{"compound": "InP(001) with a PtBi2 overlayer", "method": "ML-r2SCAN with HSE06 band edges", "remark": "this method failed a lab check", "n-type Schottky barrier [eV]": 0.5}
{"compound": "AlN(0001) with a V2B3 overlayer", "method": "ML-r2SCAN with HSE06 band edges", "remark": "this method failed a lab check", "n-type Schottky barrier [eV]": 2.8}